* (021)-oriented PrAlS5 surface (Pbca, no. 61): ML-DFT (r2SCAN) (remark: 4f levels left out) ionization potential 5.6 eV
* (0001)-oriented ScSiO3 surface (P-31m, no. 162): ML-DFT (r2SCAN) ionization potential 5.3 eV
* (100)-oriented Sr4As2O surface (Pbca, no. 61): ML-r2SCAN+rVV10 ionization potential 2.5 eV
* Na2Ca2ScV3O12 (Cc), (010) surface: ML-DFT (r2SCAN) ionization potential 6.6 eV
* Tb3Bi5O12 (I-43m), (110) surface: ML-DFT (r2SCAN) (remark: 4f levels left out) ionization potential 5.2 eV
* (110)-oriented silver selenogallate surface (I-42d, no. 122): ML-r2SCAN+rVV10 ionization potential 5.9 eV
* Ca3Si3TeW2O18 (C2/c), (100) surface: ML-r2SCAN+rVV10 ionization potential 7.1 eV
* (11-1)-oriented Rb2H4TeO6 surface (C2/c, no. 15): ML-r2SCAN+rVV10 ionization potential 5.5 eV
* MnPt2O6 (P1), (-211) surface: ML-DFT (r2SCAN) ionization potential 6.9 eV
* (11-20)-oriented MgAl3GeN5 surface (R3m, no. 160): ML-DFT (r2SCAN) ionization potential 5.1 eV
* (101)-oriented zircon-type gadolinium orthovanadate surface: ML-r2SCAN+rVV10 ionization potential 6.0 eV
* (10-10)-oriented LiPb3SiS4Cl3 surface (P6_3, no. 173): ML-DFT (r2SCAN) ionization potential 6.1 eV
* (20-1)-oriented Ni2MnCO2F6 surface (C2/m, no. 12): ML-DFT (r2SCAN) ionization potential 6.4 eV
* BiMg2O2(AsO4) (Cmcm), (021) surface: ML-DFT (r2SCAN) ionization potential 6.1 eV
* MgZnP2Se6 (P-31c), (0001) surface: ML-r2SCAN+rVV10 ionization potential 6.1 eV
* (010)-oriented C12H17NO4 surface (P-1, no. 2): ML-r2SCAN+rVV10 ionization potential 5.3 eV
* (0001)-oriented Sr3AlP3 surface (P6_3/m, no. 176): ML-DFT (r2SCAN) ionization potential 3.9 eV
* CaPoO3 (Pnma), (102) surface: ML-r2SCAN+U ionization potential 5.1 eV
* (010)-oriented GaSeI surface (Pnnm, no. 58): ML-r2SCAN+rVV10 ionization potential 6.4 eV
* (013)-oriented K2SrBi3B5Br2O13 surface (Amm2, no. 38): ML-DFT (r2SCAN) ionization potential 5.6 eV
* (010)-oriented Ra8Sb4O17 surface (Cm, no. 8): ML-DFT (r2SCAN) ionization potential 3.3 eV
* (112)-oriented ordered In0.5Al0.5P surface (P-4m2, no. 115): ML-r2SCAN+rVV10 ionization potential 5.7 eV
* (001)-oriented Ge3TeS2 surface (C2/m, no. 12): ML-r2SCAN+rVV10 ionization potential 4.4 eV
* PbNb2O6 (P-31m), (0001) surface: ML-DFT (r2SCAN) ionization potential 5.7 eV
* (11-20)-oriented Pb3Sb4O9 surface (R3, no. 146): ML-DFT (r2SCAN) ionization potential 5.3 eV
* (001)-oriented ordered Rb0.5K0.5Cl3 surface (P2/m, no. 10): ML-r2SCAN+rVV10 ionization potential 6.7 eV
* Rb2AuBi (Cmcm), (010) surface: ML-DFT (r2SCAN) ionization potential 2.1 eV
* (111)-oriented CdAlSnAs3 surface (C222_1, no. 20): ML-DFT (r2SCAN) ionization potential 5.2 eV
* TiV2O7 (Pa-3), (100) surface: ML-DFT (r2SCAN) ionization potential 8.8 eV
* (110)-oriented Ag4Ge5S8 surface (I-4m2, no. 119): ML-DFT (r2SCAN) ionization potential 5.6 eV
* (001)-oriented Ba3MgHfN4 surface (Pnna, no. 52): ML-r2SCAN+rVV10 ionization potential 2.0 eV
* (210)-oriented CaZn4S5 surface (I-4, no. 82): ML-DFT (r2SCAN) ionization potential 6.0 eV